A fitted model's guesses.

[ML-r2SCAN+rVV10] Na₂PtBi (Pbcm): ΔEf = -0.36 eV atom⁻¹
[ML-HSE06] CsK4LiCu2F12 (P21/c): estimated bandgap = 3.59 eV
[ML-r2SCAN] Dy₃BiO₃ (C2/m), Dy and Bi on each other's sites, charge: 0: antisite pair formation energy (nearby sites) = 6.98 eV
[ML-r2SCAN] BeRhSi2 (P4/mmm): rigidity modulus = 38.4 GPa
[ML-HSE06+SOC] In₀.₃₁₂₅Ga₀.₆₈₇₅As₀.₃₁₂₅Sb₀.₆₈₇₅/In₀.₄₃₇₅Al₀.₄₃₇₅Ga₀.₁₂₅As heterostructure, strained to InP (001) (remark: this method failed a lab check): VBM of In₀.₃₁₂₅Ga₀.₆₈₇₅As₀.₃₁₂₅Sb₀.₆₈₇₅ relative to In₀.₄₃₇₅Al₀.₄₃₇₅Ga₀.₁₂₅As = 0.94 eV
[ML-HSE06] Sr₂WO₅ (C2/c), hydrogen interstitial (Hᵢ) (remark: further charges may be stable): transition level ε(0/+1) measured from the VBM = 3.51 eV
[ML-r2SCAN with HSE06 band edges] silver pyrotungstate (P1̄), missing tungsten atom (v_W) (remark: further charges may be stable): transition level ε(−1/0) measured from the VBM = 0.64 eV
[ML-r2SCAN+rVV10] Y2GaBi (Cmcm), (101) surface: workfunction = 3.83 eV
[ML-r2SCAN] LaAgPd₃ (Cmm2), (001) surface plane: workfunction = 4.04 eV
[an ML model of the study of adsorption in HSE06 (starting from r2SCAN+rVV10's structures)] InAlMoO₆ (P4₂nm), (210) surface plane: adsorption energy E_ads of CO calculated with the HSE06 hybrid functional = -0.69 eV
[an ML model of a dielectric-dependent hybrid+SOC] Sr₀.₅Ba₀.₅TiO₃/KNbO₃ heterostructure, strained to SrTiO₃ (001) (remark: this method failed a lab check): VBM of Ba₀.₅Sr₀.₅TiO₃ relative to KNbO₃ = 0.32 eV
[ML-r2SCAN] WRh₃ on a β-Ga₂O₃(100) substrate: interfacial energy = 2.42 J/m^2
[ML-r2SCAN+rVV10] NbSn₁₂Bi₇O₄ (Pm): estimated bandgap = 0.00 eV
[ML-RPBE] Mn(SO₄)(OH) (C2/c), (241̄) surface plane: RPBE adsorption energy of S = 1.03 eV
[ML-r2SCAN+rVV10] Nb₁₂In₄Te₂P₁₀N₃ (P1): plasma energy = 1.99 eV
[ML-r2SCAN] K₂Nd₂NpO₇ (R3̄c): me* = 14.3 m₀
[ML-r2SCAN] copper(I) antimonide (Pmmn): plasma energy = 5.03 eV
[ML-r2SCAN+rVV10] Pm-3m BaMoO3(100) on I-43d Sc4Si3(100) (remark: this method failed a lab check): interface separation energy = 2.53 J/m^2
[ML-r2SCAN] NaLiY₂S₄ (Imma): bulk modulus B = 53 GPa
[ML-r2SCAN] La₂YTe₂₄Ir₁₂ (P1̄): estimated bandgap = 0.00 eV
[ML-r2SCAN] largely disordered NiW–a-Al₂O₃ interface (remark: a learned potential made the glass; this method failed a lab check): WF_eff = 4.29 eV
[ML-r2SCAN] LaRhPdGe₂ (P4/nmm): ΔEf = -0.95 eV atom⁻¹
[ML-r2SCAN+rVV10] Pd(100)/1L ZrS₃ contact: unrelaxed W_sep = 2.33 J/m^2
[ML-r2SCAN] Nb₂CoSi₂ (C2/m): estimated bandgap = 0.00 eV
[ML-r2SCAN] ordered Ga₀.₂₅Al₀.₇₅N (Pm) (remark: without LO-TO splitting): highest Γ-point phonon frequency = 757 cm^-1
[ML-r2SCAN+rVV10] Rb₂NaPaS₄ (P2/m), at a temperature of 300 K: phonon thermal conductivity of the isotopically pure crystal = 1.90 W/(m·K)
[an ML model of a dielectric-dependent hybrid+SOC] Sr₀.₅Pb₀.₅Zr₀.₂₅Ti₀.₇₅O₃/Ca₀.₅Sr₀.₅SnO₃ heterostructure, strained to SrTiO₃ (001) (remark: this method failed a lab check): CBM of Sr₀.₅Ca₀.₅SnO₃ relative to Sr₀.₅Pb₀.₅Zr₀.₂₅Ti₀.₇₅O₃ = 0.60 eV
[ML-r2SCAN] Y5Hf2IrN8 (Cm): bulk modulus B = 186 GPa
[ML-r2SCAN+rVV10 with HSE06 band edges] Pm-3m RuCu(110) on R-3m SrNiF6(11-20) (remark: this method failed a lab check): n-type Schottky barrier height = 0.54 eV
[ML-r2SCAN] Ca₃PN (Pm3̄m), (110) surface plane: ionization potential (IP) = 1.89 eV
[ML-r2SCAN] MgGaBi₂ (Cmmm): estimated bandgap = 0.00 eV
[ML-r2SCAN] AgFe2AlSe4 (I-4): rigidity modulus = 17.7 GPa